Surrogate-model predictions

With ML-predicted r2SCAN+rVV10, we obtain for Pbcn BiVO4(010) on 4H SiC(11-20) a work of separation W_sep of 2.9 J/m².

With ML-predicted r2SCAN+rVV10, we obtain for Nb3S4(11-20) [P63/m]/niobium phosphide (001) [I41md] a work of separation W_sep of 2.5 J/m².

With ML-predicted r2SCAN+rVV10, we obtain for zinc metagermanate (0001) [R-3]/zinc telluride (111)A [F-43m] a work of separation W_sep of 0.7 J/m².

With ML-predicted r2SCAN+rVV10, we obtain for iron platinum (101) [P4/mmm]/platinum(111) [Fm-3m] a work of separation W_sep of 4.6 J/m².

Calculations on aluminum(100) [Fm-3m]/niobium nitride (10-12) [P-6m2] with ML-predicted r2SCAN+rVV10 yield a work of separation W_sep of 3.4 J/m².

Calculations on Ti3AlN(100) [Pm-3m]/thallium(0001) [P63/mmc] with ML-predicted r2SCAN+rVV10 yield a work of separation W_sep of 1.6 J/m².

Calculations on I23 Bi12GeO20(100) on Fm-3m SnTe(100) with ML-predicted r2SCAN+rVV10 yield a work of separation W_sep of 0.6 J/m².

Calculations on the thallium(0001)/Ta-terminated ditantalum boride (001) interface with ML-predicted r2SCAN+rVV10 (remark: this method has passed no lab check, and failed one on pairs that react) yield a work of separation W_sep of 2.1 J/m².

With ML-predicted r2SCAN+rVV10, we obtain for zirconium disulfide (0001) [P-3m1]/lithium peroxide (0001) [P63/mmc] a work of separation W_sep of 0.6 J/m².

With ML-predicted r2SCAN+rVV10, we obtain for MgAl2Se4(0001) [R-3m]/digallium pentatelluride (100) [I4/m] a work of separation W_sep of 0.2 J/m².

With ML-predicted r2SCAN+rVV10, we obtain for gold(100) [Fm-3m]/cadmium selenide (11-20) [P63mc] (remark: this method failed a lab check: work of separation) a work of separation W_sep of 1 J/m².

Calculations on tantalum monoboride (001) [Cmcm]/nickel disilicide (111) [Fm-3m] with ML-predicted r2SCAN+rVV10 yield a work of separation W_sep of 3.3 J/m².